Estimates for ideal, clean interfaces

crystal & theory & remark & work of separation [J/m²] \\
\hline
rutile-type OsO$_2$(110)/Ir(001) interface & ML-predicted r2SCAN+rVV10 & this method has passed no lab check, and failed one on pairs that react & 2.74 \\
tetragonal FeGa$_3$(101) grown on cubic CdSe(110) & ML-predicted r2SCAN+rVV10 & - & 1.46 \\
orthorhombic Ag$_2$O$_3$(010) grown on rhombohedral Ga$_2$O$_3$(01$\bar{1}$2) & ML-predicted r2SCAN+rVV10 & - & 1.77 \\
tetragonal TiAl(110) grown on B2 NdHg(100) & ML-predicted r2SCAN+rVV10 & - & 2.34 \\
rhombohedral PdCoO$_2$(0001) grown on cubic LaNi$_2$(110) & ML-predicted r2SCAN+rVV10 & - & 4.59 \\
MAX-phase Ti$_2$GaN(0001) grown on hexagonal LiO(11$\bar{2}$0) & ML-predicted r2SCAN+rVV10 & this method failed a lab check: work of separation & 8.6 \\
face-centered cubic Pb(110) grown on tetragonal Zr$_9$S$_2$(101) & ML-predicted r2SCAN+rVV10 & - & 2.4 \\
monoclinic CuAl(10$\bar{1}$) grown on tetragonal PrOCl(001) & ML-predicted r2SCAN+rVV10 & this method failed a lab check: work of separation & 0.45 \\
cubic ZrMo$_2$(111) grown on α-GaF$_3$(01$\bar{1}$2) & ML-predicted r2SCAN+rVV10 & this method failed a lab check: work of separation & 2.63 \\
orthorhombic KAs(001) grown on orthorhombic P(010) & ML-predicted r2SCAN+rVV10 & - & 0.4 \\
body-centered cubic K(100) grown on tetragonal Co$_2$B(101) & ML-predicted r2SCAN+rVV10 & - & 1.28 \\
F-43m TiPtGe(110) on Imma NiFe2O4(100) [spinel (110)] & ML-predicted r2SCAN+rVV10 & - & 2.82 \\
I4/mcm CuAl2(101) on Fm-3m ScAs(100) & ML-predicted r2SCAN+rVV10 & - & 1.28 \\
cubic antiperovskite K$_3$OI(110) grown on rhombohedral LaAlO$_3$(10$\bar{1}$4) & ML-predicted r2SCAN+rVV10 & - & 0.4 \\
orthorhombic PtSi(100) grown on triclinic Bi$_4$O$_7$(100) & ML-predicted r2SCAN+rVV10 & this method failed a lab check: work of separation & 2.36 \\
monoclinic ZrTe$_3$(001) grown on cubic CoGa(110) & ML-predicted r2SCAN+rVV10 & - & 1.43 \\
orthorhombic ScGe(001) grown on cubic InSb(110) & ML-predicted r2SCAN+rVV10 & this method failed a lab check: work of separation & 1.03 \\
full-Heusler Co$_2$MnSn(111) grown on cubic InP(111)A & ML-predicted r2SCAN+rVV10 & this method failed a lab check: work of separation & 2.87 \\
tetragonal TiAl(001) grown on orthorhombic PbO(100) & ML-predicted r2SCAN+rVV10 & this method failed a lab check: work of separation & 1.32 \\
TiAl3-type NbGa$_3$(001) grown on cubic PbTiO$_3$(100) & ML-predicted r2SCAN+rVV10 & this method failed a lab check: work of separation & 2.3 \\
Fm-3m NbN(100) on R-3m HgIn(10-14) & ML-predicted r2SCAN+rVV10 & - & 1.26 \\
trigonal La$_2$O$_3$(01$\bar{1}$1) grown on rhombohedral ZnSnF$_6$(01$\bar{1}$2) & ML-predicted r2SCAN+rVV10 & - & 0.9 \\
P4/mmm PdHg(110) on Pm-3m ScPt3(111) & ML-predicted r2SCAN+rVV10 & - & 2.71 \\
rhombohedral GeTe(11$\bar{2}$0) grown on rhombohedral GeSb$_2$Te$_4$(0001) & ML-predicted r2SCAN+rVV10 & - & 0.34 \\
trigonal ZrS$_2$(0001) grown on antifluorite K$_2$Te(111) & ML-predicted r2SCAN+rVV10 & - & 0.26 \\
R-3 ZnSnF6(01-12) on Pnnm FeAs2(010) & ML-predicted r2SCAN+rVV10 & - & 0.63 \\
cubic RbBr(100) grown on cubic SrS(100) & ML-predicted r2SCAN+rVV10 & - & 0.24 \\
hexagonal Sm(0001) grown on CsCl-type YAg(110) & ML-predicted r2SCAN+rVV10 & - & 2.05 \\
orthorhombic Nb$_2$C(100) grown on tetragonal CsAgO(110) & ML-predicted r2SCAN+rVV10 & this method failed a lab check: work of separation & 2.25 \\
P42/mnm SnO2(110) on P42/mnm MnO2(100) & ML-predicted r2SCAN+rVV10 & - & 1.46 \\
hexagonal Nb$_3$S$_4$(10$\bar{1}$0) grown on monoclinic TiS$_3$(001) & ML-predicted r2SCAN+rVV10 & this method failed a lab check: work of separation & 1.27 \\
delafossite PtCoO$_2$(01$\bar{1}$2) grown on cubic FeSi(110) & ML-predicted r2SCAN+rVV10 & this method failed a lab check: work of separation & 2.66 \\